Cu(NO3)2 (space group P21/c) by ML-GW (G₀W₀@r2SCAN) => estimated band gap 3.76 eV
tetragonal Ca3Al2TiSn2S12 (space group I41/acd) by ML-HSE06 => estimated band gap 2.26 eV
monoclinic rubidium hexabromouranate(V) (space group C2/m) by ML-HSE06 => estimated band gap 2.69 eV
C21H24O8S2 (space group P1) by ML-HSE06 => estimated band gap 4.56 eV
MgFeSnIrSbO8 (space group P21) by ML-HSE06 => estimated band gap 1.61 eV
RbTiSe2S (space group P-1) by ML-HSE06 => estimated band gap 1.43 eV
Ba3SrAl2Ga6Si2Ge6 (space group P-1) by ML-HSE06 => estimated band gap 0.00 eV
monoclinic Cs2TeBrClF4 (space group P21/c) by ML-HSE06 => estimated band gap 4.87 eV
trigonal lithium hexafluorostannate (space group P-31m) by ML-PBE0 => estimated band gap 8.83 eV
tetragonal LiAl3As2Te2 (space group P-4m2) by ML-DD-r2SCANH with spin-orbit coupling => estimated band gap 2.28 eV
C12H12LiCl2N2 (space group C2/c) by ML-HSE06 => estimated band gap 2.80 eV
orthorhombic Ba2HfTe12RhC2 (space group C222) by ML-HSE06 => estimated band gap 0.00 eV
rhombohedral Mg4Ta4CuSb8Pd3Rh4 (space group R-3m) by ML-HSE06 => estimated band gap 0.00 eV
trigonal K3V(PO4)2 (space group P-3m1) by ML-HSE06 => estimated band gap 2.99 eV
orthorhombic NiLaGaS4 (space group Pnma) by ML-HSE06+D3 => estimated band gap 2.24 eV
monoclinic V(NH3)3F3 (space group P21/c) by ML-HSE06 => estimated band gap 3.79 eV
monoclinic La2CuS4 (space group P21/c) by an ML model of an optimally tuned hybrid with spin-orbit coupling => estimated band gap 2.82 eV
monoclinic Ba2MgSc2N4 (space group C2/m) by ML-HSE06 => estimated band gap 2.00 eV
triclinic In2MoO6 (space group P-1) by ML-HSE06 => estimated band gap 3.18 eV
orthorhombic RbCoF4 (space group Cmcm) by ML-HSE06 => estimated band gap 4.09 eV
MnLaO2(NO3) (space group P21/c) by ML-HSE06 => estimated band gap 3.04 eV
SbAl2Te4 (space group P4/nnc) by ML-HSE06+D3 => estimated band gap 1.81 eV
triclinic Be2Ga2Si4O13 (space group P-1) by ML-HSE06 => estimated band gap 6.49 eV
rhombohedral SrIn2P2O7 (space group R32) by ML-HSE06 => estimated band gap 4.19 eV
As(SH)S (space group Pnma) by ML-HSE06 => estimated band gap 2.75 eV
monoclinic In6Si3Sn2Se9 (space group C2/c) by ML-HSE06 => estimated band gap 0.93 eV
orthorhombic Zn7O2(TaO6)(TaO4) (space group Imma) by ML-HSE06 => estimated band gap 3.70 eV
cubic LiLaTlNiTe5 (space group P-43m) by ML-HSE06 => estimated band gap 0.00 eV
orthorhombic Rb2NaHgF6 (space group Pmmm) by ML-HSE06 => estimated band gap 1.18 eV
orthorhombic Ca3Rh2Pt2Sn4 (space group Immm) by ML-HSE06 => estimated band gap 0.00 eV
trigonal In12SbV11Se36 (space group P3m1) by ML-HSE06+D3 => estimated band gap 0.83 eV
monoclinic LaNiPoO6 (space group C2/m) by ML-HSE06 => estimated band gap 2.27 eV